Compound  Space group  System  Method  Result
C₁₅H₉F₃O₂  P2₁  at 300 K  ML-r2SCAN+rVV10  median lifetime of the phonons responsible for heat conduction 5.6 ps
MgHgTe₂  Cm  -  ML-r2SCAN+rVV10  crystal density 5.93 g/cm3